Estimates, from a fitted model

# ML-estimated static dielectric constant; ML-estimated total thermal conductivity [W/(m K)]
Co7V6H4O24 (P-1), 9.5, 2.57
Pr2MnCoO6, 18.1, 2.59
YbCr0.97Ga0.03O3 (Pnma), 19.5, 4.68
NiP2O6, 6.0, 5.8
PbTi0.71Hf0.29O3, 215, 1.59
HoScCO5, 13.2, 2.79
Pt0.1Zn0.9O, 10.0, 8.1
Ba2Sr3Nb4O15, 56, 1.29
Sr3SnSb2O, 20.5, 1.02
BaNa2Ti2C4O14, 14.1, 2.01
Mn3Er2O5Cl2, 12.5, 2.56
Sc2O2(CO3), 12.7, 6.5
Nd4Al2O9, 14.2, 3.51
La2MnFeS6, 24.7, 1.26
Ba2TaInB4O12, 10.7, 1.99
BeGaSiO4(OH), 7.0, 6.1
SbF5, 4.89, 2.57
Be0.37Mg0.63O, 9.3, 18.2
Ag2GeO3, 8.9, 1.15
Sr0.9Ba0.1O, 16.0, 3.39
Gd2TaAgO6, 27.3, 1.26
Sr2NdNbSe6 (C2/m), 26.6, 0.67
Rb2CuBr4 (P4/mmm), 5.8, 0.90
SrTb2Ti3O10, 83, 1.57